ML estimates for materials that may not exist:

Task: estimate the ML-DFT-r2SCAN result for Sr and Ga on each other's sites in SrGa4 (space group I4/mmm) (charge: 0).
Answer: energy to exchange two nearby atoms 3.43 eV